Estimates from a network trained on simulations

When Lu2SeS2 (space group R-3m, No. 166) (300 K) is calculated with ML-DFT (r2SCAN), the isotopically pure lattice thermal conductivity is 6.6 W/m-K.
When a dilute As solute in Sr (space group I41/amd) is calculated with ML-DFT (r2SCAN), the ΔH_sol (elemental solute reference) is -2.18 eV.
We ran ML-r2SCAN+rVV10 on the Li2SiO3(100) (lithium metasilicate type)/Os(0001) interface (remark: this method failed a lab check) and found that its reversible work per unit area to separate the interface into two free surfaces is 0.57 J m⁻².
We ran ML-DFT (r2SCAN) on Sc3AsSe2 (space group C2/m, No. 12) and found that its resistivity ρ at 300 K is 28.6 μΩ-cm.